Estimated by a model fitted to DFT

rutile TiO2 (space group No. 136), Hf_Ti-S_O complex by surrogate HSE06 => association energy for Hf_Ti^{0} + S_O^{6+} -> (Hf_Ti–S_O)^{6+} (energy released on pairing) -0.04 eV
GaN, C_Ga-Na_Ga complex by ML-predicted HSE06 => association energy for C_Ga^{+} + Na_Ga^{2-} -> (C_Ga–Na_Ga)^{-} (energy released on pairing) 1.67 eV
3C-SiC (space group F-43m), P on C's site next to a vacancy of C by surrogate HSE06 => association energy for P_C^{+} + Va_C^{0} -> (P_C–Va_C)^{+} (energy released on pairing) 0.77 eV
wurtzite AlN (space group P63mc), Na on Al's site next to interstitial Fe by surrogate HSE06 (remark: shallow levels aren't counted) => (+/0) CTL above the VBM 1.28 eV
monoclinic ZrO2 (space group No. 14), In_Zr-Si_O complex by ML-HSE06 => association energy for E_F at the CBM (energy released on pairing) 0.17 eV
sapphire (Al2O3), Cd_Al-Va_Al complex by surrogate HSE06 => association energy for Cd_Al^{0} + Va_Al^{+} -> (Cd_Al–Va_Al)^{+} (energy released on pairing) 0.89 eV
ZnO, C_Zn-Si_Zn complex by surrogate HSE06 (remark: shallow levels aren't counted) => (4+/2+) CTL below the CBM 1.09 eV
hexagonal BN, P_N-B_i complex by ML-HSE06 => association energy for P_N^{0} + B_i^{-} -> (P_N–B_i)^{-} (energy released on pairing) 2.54 eV
zinc-blende InP (space group F-43m), Sc on In's site next to interstitial H by surrogate HSE06 => association energy for Sc_In^{0} + H_i^{-} -> (Sc_In–H_i)^{-} (energy released on pairing) 0.25 eV
bixbyite In2O3 (space group Ia-3), Cu on In's site next to S on O's site by ML-estimated HSE06 (remark: shallow levels aren't counted) => (4+/2+) CTL below the CBM 1.43 eV
rutile SnO2 (space group P42/mnm), Mg on Sn's site next to interstitial K by ML-estimated HSE06 => association energy for E_F at the VBM (energy released on pairing) 0.32 eV
o-HfO2 (space group No. 29), Y_Hf-F_i complex by estimated HSE06 (remark: shallow levels aren't counted) => (0/-) CTL above the VBM 1.18 eV